| formula | space group | method | reflectivity for light of wavelength 550 nm [%] |
|---|---|---|---|
| Ba2ZnSi5 | Cmcm | ML-r2SCAN meta-GGA | 43.6 |